Property summary for LiPr$_3$CdAs$_4$: ML-estimated maximum zone-centre phonon frequency, 297 cm⁻¹.